Estimates for ideal, clean interfaces

Crystal & Method & Remark & Interface separation energy [J/m²] \\
\hline
Pd$_3$Sn(100)/TiS$_2$(0001) interface & ML-r2SCAN+rVV10 & this method failed a lab check: work of separation & 1.73 \\
F-43m ErAuSn(110) on Fm-3m NaI(100) & ML-r2SCAN+rVV10 & - & 0.6 \\